Machine-learning estimates, not calculations

## Pnma YCuS2(100) on Pbcn Rh2S3(100)
estimated r2SCAN+rVV10 results
work of separation: 0.81 J/m²

## I4/mcm Mo5Si3(110) on Fm-3m NaH(100)
estimated r2SCAN+rVV10 results
remark: this method failed a lab check: work of separation
work of separation: 1.33 J/m²

## FeB(210) (Pnma)/CsPbBr3(110) (Pm-3m) interface
estimated r2SCAN+rVV10 results
remark: this method failed a lab check: work of separation
work of separation: 0.52 J/m²

## C2/m Pt3Si(110) on Fm-3m Pd(111)
estimated r2SCAN+rVV10 results
work of separation: 3.81 J/m²

## Pm-3m TmIn3(111) on P63/mmc Os(0001)
estimated r2SCAN+rVV10 results
work of separation: 3.37 J/m²

## AuSn(0001) (P63/mmc)/CoSi2(111) (Fm-3m) interface
estimated r2SCAN+rVV10 results
work of separation: 2.23 J/m²

## Pnma Ca2Sn(100) on Pnma TcP3(100)
estimated r2SCAN+rVV10 results
work of separation: 1.3 J/m²

## BN(0001) (P63/mmc)/InAs(110) (F-43m) interface
estimated r2SCAN+rVV10 results
work of separation: 0.25 J/m²

## MgH2(110) (P42/mnm)/MoSe2(0001) (P63/mmc) interface
estimated r2SCAN+rVV10 results
work of separation: 0.27 J/m²

## Ta2B(101) (I4/mcm)/KMgF3(100) (Pm-3m) interface
estimated r2SCAN+rVV10 results
remark: this method failed a lab check: work of separation
work of separation: 1.03 J/m²

## Pm-3m NdZn(111) on P-3m1 CaMg2As2(0001)
estimated r2SCAN+rVV10 results
remark: this method failed a lab check: work of separation
work of separation: 1.38 J/m²

## XeIF7(001) (I4/m)/Bi2TeO6(010) (Cmce) interface
estimated r2SCAN+rVV10 results
work of separation: 0.37 J/m²

## VNi3(112) (I4/mmm)/Sn(110) (I41/amd) interface
estimated r2SCAN+rVV10 results
work of separation: 2.8 J/m²

## Mo3Si(110) (Pm-3n)/Zr2Si(211) (I4/mcm) interface
estimated r2SCAN+rVV10 results
work of separation: 4.17 J/m²

## Pnma GaO2H(100) on Fm-3m PbSe(100)
estimated r2SCAN+rVV10 results
work of separation: 0.44 J/m²

## GaAs(110) (F-43m)/Ba2MgWO6(100) (Fm-3m) interface
estimated r2SCAN+rVV10 results
work of separation: 0.64 J/m²

## Ir2P(100) (Fm-3m)/C(100) (Fd-3m) interface
estimated r2SCAN+rVV10 results
remark: this method failed a lab check: work of separation
work of separation: 6.55 J/m²

## I41md TaAs(103) on Fm-3m LaSb(100)
estimated r2SCAN+rVV10 results
work of separation: 0.99 J/m²

## YAlO3(110) (Pnma)/Sr3P2O8(0001) (R-3m) interface
estimated r2SCAN+rVV10 results
work of separation: 1.26 J/m²

## Co2B(101) (I4/mcm)/SnO2(110) (P42/mnm) interface
estimated r2SCAN+rVV10 results
remark: this method failed a lab check: work of separation
work of separation: 1.67 J/m²

## Zr5Si3(10-10) (P63/mcm)/HfB2(0001) (P6/mmm) interface
estimated r2SCAN+rVV10 results
work of separation: 5.03 J/m²

## HfB2(11-20) (P6/mmm)/TmTl(110) (Pm-3m) interface
estimated r2SCAN+rVV10 results
work of separation: 2.94 J/m²

## LaNi2(111) (Fd-3m)/V5Si3(101) (I4/mcm) interface
estimated r2SCAN+rVV10 results
work of separation: 2.77 J/m²

## Fd-3m LaNi2(100) on Pm-3m LaSn3(100)
estimated r2SCAN+rVV10 results
work of separation: 2.45 J/m²

## Na(110) (Im-3m)/CaTi2O4(010) (Cmcm) interface
estimated r2SCAN+rVV10 results
work of separation: 0.95 J/m²

## Pd3Te2(021) (Cmcm)/Ti3Al(0001) (P63/mmc) interface
estimated r2SCAN+rVV10 results
work of separation: 3.45 J/m²

## K(110) (Im-3m)/Ba2ZrO4(110) (I4/mmm) interface
estimated r2SCAN+rVV10 results
remark: this method failed a lab check: work of separation
work of separation: 0.34 J/m²

## Im-3m Fe(100) on Pm-3m ThRh3(100)
estimated r2SCAN+rVV10 results
work of separation: 5.47 J/m²

## I4/m Ba2CaWO6(110) on Pm-3m RbGeI3(100)
estimated r2SCAN+rVV10 results
work of separation: 0.86 J/m²

## ZrIr3(100) (Pm-3m)/RbF(100) (Fm-3m) interface
estimated r2SCAN+rVV10 results
remark: this method failed a lab check: work of separation
work of separation: 1.08 J/m²

## Ta(111) (Im-3m)/Pd13Te3(111) (Fd-3m) interface
estimated r2SCAN+rVV10 results
work of separation: 5.64 J/m²

## InBi(001) (P4/nmm)/GaAs(100) (F-43m) interface
estimated r2SCAN+rVV10 results
remark: this method failed a lab check: work of separation
work of separation: 0.51 J/m²